Estimated by a model fitted to DFT

orthorhombic SrSn(010) on a rhombohedral barium hexafluorotitanate (11-20) substrate | ML-estimated r2SCAN+rVV10 (remark: this method failed a lab check: work of separation) | work of separation 0.67 J m⁻²
P6222 TaGe2(10-10) on Fd-3m MgCu2(100) | ML-estimated r2SCAN+rVV10 | work of separation 2.72 J m⁻²
trigonal Ni2In3(10-10) on a tetragonal yttrium disilicide (001) substrate | ML-estimated r2SCAN+rVV10 | work of separation 2.42 J m⁻²
Cmcm CaTi2O4(001) on Fm-3m Au(110) | ML-estimated r2SCAN+rVV10 | work of separation 2.01 J m⁻²
Pca21 PtGeSe(010) on Fdd2 Sr3As4(110) | ML-estimated r2SCAN+rVV10 | work of separation 0.99 J m⁻²
P-6m2 TaN(10-10) on P-4m2 HgCdTe2(001) [zincblende (100)] | ML-estimated r2SCAN+rVV10 (remark: this method failed a lab check: work of separation) | work of separation 0.38 J m⁻²
Ir(111) on Hf-ended SrHfO3(101) (orthorhombic perovskite structure) | ML-estimated r2SCAN+rVV10 (remark: this method failed a lab check: a work of adhesion's change between two substrates) | work of separation 1.57 J m⁻²
inverse perovskite Ti3InN(110) on a tetragonal copper indium sulfide (101) substrate | ML-estimated r2SCAN+rVV10 (remark: this method failed a lab check: work of separation) | work of separation 3.06 J m⁻²